ML-HSE06 hybrid DFT gives Ba2NbBO6 (No. 62) an estimated band gap with SOC of 4.66 eV.
ML-r2SCAN meta-GGA gives ScHfRhPt (P63) an estimated band gap with SOC of 0.00 eV.
ML-r2SCAN meta-GGA gives BaTaInNiPd2 (No. 129) an estimated band gap with SOC of 0.00 eV.
ML-r²SCAN+rVV10 predicts that MgSb2(BF4)2F6 (No. 146) has an estimated band gap with SOC of 5.71 eV.
ML-r2SCAN meta-GGA gives K2TiNpO6 (No. 225) an estimated band gap with SOC of 1.26 eV.
ML-r²SCAN+U+rVV10 predicts that NiFe2Cl6 (No. 12) has an estimated band gap with SOC of 2.52 eV.
ML-r²SCAN+rVV10 predicts that K3CeAc2Te6 (No. 12) has an estimated band gap with SOC of 0.95 eV.
ML-HSE06 hybrid DFT predicts that ordered MgTe0.5S0.5 (No. 65) has an estimated band gap with SOC of 2.36 eV.